Output of a DFT surrogate (not calculations)

We ran ML-r2SCAN meta-GGA on Y$_{3}$Rh$_{4}$Pt$_{2}$ in C2/m and found that its absorptive part ε$_{2}$ of the interband dielectric function averaged from 800 to 2500 nm is 48.8.

When Ta$_{4}$Al$_{5}$RePd$_{12}$ in P1 is calculated with ML-r2SCAN meta-GGA, the absorptive part ε$_{2}$ of the interband dielectric function averaged from 800 to 2500 nm is 45.0.

When LaSrZn$_{2}$ in Pmc2$_{1}$ is calculated with ML-r2SCAN meta-GGA, the absorptive part ε$_{2}$ of the interband dielectric function averaged from 800 to 2500 nm is 40.6.

We ran ML-r2SCAN meta-GGA on La$_{2}$RuSn$_{3}$ in Pm$\bar{3}$m and found that its absorptive part ε$_{2}$ of the interband dielectric function averaged from 800 to 2500 nm is 30.8.